Formula, Space group, Functional, Electron-phonon resistivity at 300 K [uOhm cm]
Zr6Rh16Ge7, Fm-3m, ML-r²SCAN, 86
Sc2BiSe, R-3m, ML-r²SCAN, 41.9